Estimated by a model fitted to DFT

With ML-HSE06, we obtain for Lu substituting for Hf next to substitutional Sn on the Hf sublattice in monoclinic HfO2 a binding energy (positive if they attract) (between neutral defects) of 0.15 eV.
Calculations on Br in place of one O atom next to a K atom at an interstitial site in cubic Sc2O3 (Ia-3) with estimated HSE06 yield a binding energy of the complex formed via Br_O(-1) + K_i(+1) → Br_O–K_i(0) of 0.53 eV.
Calculations on the P_N substitutional defect next to the Ba-on-Ga substitution in wurtzite GaN (P63mc) with surrogate HSE06 yield a binding energy (positive if they attract) (Ba_Ga(0) + P_N(0) → Ba_Ga–P_N(0)) of 0.2 eV.
Calculations on Ba replacing a Ga atom paired with a F interstitial in beta-Ga2O3 (C2/m) with estimated HSE06 yield a binding energy (positive if they attract) (Fermi level at the conduction band's bottom) of 0.48 eV.